Task: estimate the ML-r2SCAN result for monoclinic SrZn₁₁Ga in No. 12.
Answer: B/G 1.62

Task: estimate the ML-r2SCAN result for hexagonal BaRhZr₉ in No. 194.
Answer: interband ε2 at 3 eV 14.1

Q: What does ML-r2SCAN give for triclinic K₁₀Tm₂Ge₂Ir₂Pt₁₂O₇ in No. 1?
A: The energy offset of the next same-spin conduction band is 0.10 eV.

Task: estimate the ML-r²SCAN+rVV10 and r²SCAN result for MgBeTe2 in P-4m2.
Answer: magnitude of the hydrostatic piezoelectric coefficient dh 0.06 pC/N

Q: What does ML-r²SCAN+rVV10 give for Na(110) on top of scheelite-structured CaWO₄(112) (remark: this method failed a lab check)?
A: The work of adhesion (capped at twice the metal surface energy) is 0.447 J/m^2.

Q: What does ML-r2SCAN give for orthorhombic Fe₂₄Rh₃CN₁₁ in No. 20?
A: The interband ε2 at 1.25 eV is 29.8.

Q: What does ML-r2SCAN give for orthorhombic Ba₂Sr₅Ca₅V₁₂ in No. 55?
A: The interband ε2 at 1.25 eV is 22.0.

Q: What does ML-r2SCAN give for Ca2Ir2AgAl3 in Pnma?
A: The colour parameter L* is 78.3.